{"formula": "orthorhombic NiSr₂H₄", "sg": "Pnma", "case": "neutral V(Sr) defect, Sr-rich", "xc": "ML-r²SCAN+rVV10", "energy of formation [eV]": 3.02}
{"formula": "monoclinic Ba₄GeN₄", "sg": "P2₁/c", "case": "neutral V(N) defect, N-rich", "xc": "ML-DFT (r2SCAN)", "energy of formation [eV]": 1.30}
{"formula": "orthorhombic Sn₇Ni₂Nd₃", "sg": "Cmmm", "case": "neutral V(Ni) defect, Ni-rich", "xc": "ML-DFT (r2SCAN)", "energy of formation [eV]": 0.93}
{"formula": "YAgCr2O8", "sg": "I-4", "case": "neutral Cr vacancy, Cr-rich", "xc": "ML-r²SCAN+U", "energy of formation [eV]": 9.80}
{"formula": "orthorhombic ordered Zn₀.₂₅Mg₀.₇₅O", "sg": "Cmmm", "case": "neutral V(O) defect, O-rich", "xc": "ML-DFT (r2SCAN)", "energy of formation [eV]": 6.00}
{"formula": "tetragonal Si₃Sn₂Bi₄Pd₃Rh₃", "sg": "P4/mmm", "case": "neutral V(Sn) defect, Sn-rich", "xc": "ML-r²SCAN+rVV10", "energy of formation [eV]": 0.98}
{"formula": "Pt5MnAs", "sg": "P4/mmm", "case": "neutral As vacancy, As-rich", "xc": "ML-DFT (r2SCAN)", "energy of formation [eV]": 2.68}
{"formula": "cubic Co₅NiSe₈", "sg": "F-43m", "case": "neutral V(Se) defect, Se-rich", "xc": "ML-DFT (r2SCAN)", "energy of formation [eV]": 2.46}
{"formula": "cubic Na₃₆Tl₇Te₂₂", "sg": "Fm-3m", "case": "neutral V(Tl) defect, Tl-rich", "xc": "ML-r²SCAN+rVV10", "energy of formation [eV]": 0.53}
{"formula": "tetragonal SnCa₂O₄", "sg": "I4/mmm", "case": "neutral V(O) defect, O-rich", "xc": "ML-hybrid DFT (HSE06)", "energy of formation [eV]": 4.15}
{"formula": "orthorhombic Nb₂YO₅N", "sg": "Pnma", "case": "neutral V(O) defect, O-rich", "xc": "ML-DFT (r2SCAN)", "energy of formation [eV]": 5.33}
{"formula": "hexagonal Cu₇NaK₆Te₇", "sg": "P6₃/m", "case": "neutral V(K) defect, K-rich", "xc": "ML-r²SCAN+rVV10", "energy of formation [eV]": 1.84}